Compound; Space group; Theory; Mean interband ε2 from 800 to 2500 nm
tetragonal MgGe4Zn8; I4/mmm, no. 139; ML-r²SCAN; 54
hexagonal Mg2Al3PdRu2Rh; P-6, no. 174; ML-r²SCAN; 32
orthorhombic Al3Ga10Ni12Au3; Cmmm, no. 65; ML-r²SCAN; 25
tetragonal LaNi3Si; P4mm, no. 99; ML-r²SCAN; 41
cubic HfPd2Sb; Fm-3m, no. 225; ML-r²SCAN; 16
monoclinic Nb3PtFe3; C2/m, no. 12; ML-r²SCAN; 58
monoclinic Au4In2As; P21/m, no. 11; ML-r²SCAN; 59
Y2SnSe; R-3m; ML-r²SCAN; 17
monoclinic Cu3Ge2B2Au3; C2/m, no. 12; ML-r²SCAN; 45
Hf2TaW2; R-3m; ML-r²SCAN; 42
Cr2IrPd2B2; Cmmm; ML-r²SCAN; 41
tetragonal V4MoCo; P4/mmm, no. 123; ML-r²SCAN; 57